a-Zr-As-S (29 at.% As and 13 at.% S, balance Zr) by ML-r²SCAN (remark: a learned potential made the glass) -> static dielectric constant 19.0
MgPdO3(0001) surface (space group P-31c, No. 163) by ML-r²SCAN+rVV10 -> ionization energy 7.83 eV
cubic CsBr (110) on top of rosiaite-type PbSb2O6 (10-11) by ML-r²SCAN+rVV10 with HSE06 band edges -> valence band offset ΔEv (positive if lower in PbSb2O6) -0.14 eV
La3Al3In3Pd5Au13 (space group Cmc21) by ML-r²SCAN -> shear modulus of elasticity 31.4 GPa
BaSr2ZrO5 (space group Immm, No. 71) by ML-HSE06 (remark: without LO-TO splitting) -> highest optical phonon frequency at Γ 700 1/cm
Mn2SnSe4 (space group Cmmm, No. 65) by ML-r²SCAN (remark: without LO-TO splitting) -> highest optical phonon frequency at Γ 221 1/cm
RhGa3(010) surface (space group C2, No. 5) by ML-r²SCAN -> vacuum work function 4.50 eV
amorphous SiO2/HfO2 gate stack with 75% Ti–25% Al oxide dipole layer by ML-r²SCAN (remark: a learned potential made the glass; this method failed a lab check; the HfO2 is largely crystalline) -> change in threshold voltage 0.006 V
amorphous Al69Si27Ti4 oxynitride with 37% N by an ML model of a learned potential -> density (d) 2.94 g/cm³
LaYTe3 (space group P2_1/m, No. 11) by ML-r²SCAN -> ε∞ 9.1
InGa3N4 (space group Cm, No. 8), Ga-site Ni by an ML model of the study of a defect (r²SCAN, against HSE06's band edges) (remark: further charges may be stable) -> ΔHf of the defect at EF = E_VBM + Eg/2 in its most favorable growth limit 2.80 eV
Mg9W12(OH)2S24Br16 (space group P3, No. 143), S-site F by an ML model of the study of a defect (r²SCAN+rVV10, against HSE06's band edges) (remark: further charges may be stable) -> ΔHf of the defect at EF = E_VBM + Eg/2 in its most favorable growth limit 2.18 eV